compound  symmetry  method  result
GaPtSc₆Sn  P-31c  ML-r²SCAN  elastic constant (C33) 129 GPa
GaMgSn  I4mm  ML-r²SCAN  estimated band gap with spin-orbit coupling 0.0 eV
Ge₁₄YZn  Pnnm  ML-r²SCAN  plasmonic quality −ε1/ε2 at 633 nm 0.0
BaPdZn₆  P4/ncc  ML-r²SCAN  absorption of a small sphere in water (400 to 700 nm) 19 μm²/μm³